Task: estimate the ML-DFT-r2SCAN result for crystalline V3HfC4 on amorphous HfSiO4 with 7 O/nm² between them (remark: a learned potential made the glass).
Answer: unrelaxed work of separation 1.8 J/m²

Q: What does ML-HSE06+SOC give for the Al0.4375Ga0.5625As0.4375P0.5625/InxAl1−xAs (x = 0.5) heterojunction on AlP0.375Sb0.625(110) (remark: this method failed a lab check)?
A: The electron barrier from the first layer into the second is 0.1 eV.

Task: estimate the ML-DFT-r2SCAN result for InNi9SnSb (I4mm).
Answer: plasma frequency 2.8 eV

Task: estimate the ML-DFT-r2SCAN result for KAgSiF6 (P321).
Answer: energy of formation -2.9 eV per atom

Task: estimate the ML-DFT-r2SCAN result for SiO2/HfO2 (amorphous, oxide dipole layer with Ga/La = 75/25) (remark: a learned potential made the glass; this method failed a lab check; the HfO2 is largely crystalline).
Answer: threshold shift -0.15 V

Q: What does ML-DFT-r2SCAN give for Mg2PdTeO6 (C2/m) (remark: without LO-TO splitting)?
A: The top optical phonon is 728 cm⁻¹.

Q: What does ML-DFT-HSE06 give for CaGe(BO3)2 (Pm)?
A: The predicted band gap is 6.1 eV.

Q: What does ML-r2SCAN+rVV10 give for a-In17Ga14Te69 (remark: a learned potential made the glass)?
A: The formation energy is -0.2 eV/atom.